formula & symmetry & case & theory & ionization energy [eV] \\
\hline
(0 0 1)-oriented FeLiCl4 surface & P21/c & from the bulk band edges & ML-r²SCAN & 8.14 \\